A fitted model's guesses for materials that may not exist (not simulated directly).

ML-r²SCAN+rVV10 with HSE06 band edges run on Ta(110) on Ga2O3(010) (β-gallia type) finished: n-type Schottky barrier = 0.47 eV
ML-r²SCAN+rVV10 with HSE06 band edges run on Mg(0001) on TiO2(001) (brookite structure) finished: n-type Schottky barrier = 0.22 eV
ML-r²SCAN+rVV10 with HSE06 band edges run on Co(0001) on Si3N4(10−10) (α-silicon nitride type) finished: n-type Schottky barrier = 3.98 eV
ML-r²SCAN+rVV10 with HSE06 band edges run on CuZn(110) on K2NiF4-structured Sr2TiO4(001) finished: n-type Schottky barrier = 0.90 eV
ML-r²SCAN+rVV10 with HSE06 band edges run on Ni(001) on scheelite-structured CaWO4(001) finished: n-type Schottky barrier = 1.37 eV
ML-r²SCAN+rVV10 with HSE06 band edges run on Mg(0001) on Mg-terminated cubic perovskite-structured KMgF3(001) finished: n-type Schottky barrier = 3.25 eV
ML-r²SCAN+rVV10 with HSE06 band edges run on W(110) on orthorhombic perovskite-structured CaZrO3(001) finished: n-type Schottky barrier = 1.39 eV
ML-r²SCAN+rVV10 with HSE06 band edges run on Rh(001) on X1 oxyorthosilicate-structured La2SiO5(−101) finished: n-type Schottky barrier = 3.17 eV
ML-r²SCAN+rVV10 with HSE06 band edges run on Co(0001) on Ga2O3(100) (β-gallia type) finished: n-type Schottky barrier = 0.54 eV
ML-r²SCAN+rVV10 with HSE06 band edges run on Cu3Au(111) on wurtzite-structured BeO(10−10) finished: n-type Schottky barrier = 5.48 eV
ML-r²SCAN+rVV10 with HSE06 band edges run on Pt(111) on trigonal boria-structured B2O3(01−11) finished: n-type Schottky barrier = 4.28 eV
ML-r²SCAN+rVV10 with HSE06 band edges run on Au(111) on Ca-terminated orthorhombic perovskite-structured CaSnO3(010) finished: n-type Schottky barrier = 1.62 eV
ML-r²SCAN+rVV10 with HSE06 band edges run on La(001) on LaAlO3(10−10) (rhombohedral perovskite structure) finished: n-type Schottky barrier = 0.95 eV
ML-r²SCAN+rVV10 with HSE06 band edges run on Pd(001) on andalusite-structured Al2SiO5(001) finished: n-type Schottky barrier = 4.09 eV
ML-r²SCAN+rVV10 with HSE06 band edges run on Al(001) on YF3(111) (β-YF3 structure) finished: n-type Schottky barrier = 3.42 eV
ML-r²SCAN+rVV10 with HSE06 band edges run on Co(0001) on C(001) (diamond structure) finished: n-type Schottky barrier = 4.37 eV
ML-r²SCAN+rVV10 with HSE06 band edges run on Pd(001) on zircon-structured ZrSiO4(101) finished: n-type Schottky barrier = 3.60 eV
ML-r²SCAN+rVV10 with HSE06 band edges run on Ga(010) on ilmenite-structured MgTiO3(10−14) finished: n-type Schottky barrier = 1.05 eV
ML-r²SCAN+rVV10 with HSE06 band edges run on AgMg(110) on rock salt-structured MgO(110) finished: n-type Schottky barrier = 2.72 eV
ML-r²SCAN+rVV10 with HSE06 band edges run on Ag(001) on SiO2(001) (α-cristobalite type) finished: n-type Schottky barrier = 3.43 eV
ML-r²SCAN+rVV10 with HSE06 band edges run on Al(111) on orthorhombic perovskite-structured SrHfO3(001) finished: n-type Schottky barrier = 1.36 eV
ML-r²SCAN+rVV10 with HSE06 band edges run on Cd(0001) on olivine-structured Mg2SiO4(100) finished: n-type Schottky barrier = 3.17 eV
ML-r²SCAN+rVV10 with HSE06 band edges run on Bi(0001) on Hf-terminated orthorhombic perovskite-structured SrHfO3(010) finished: n-type Schottky barrier = 3.12 eV
ML-r²SCAN+rVV10 with HSE06 band edges run on Ir(001) on wolframite-structured MgWO4(010) finished: n-type Schottky barrier = 1.10 eV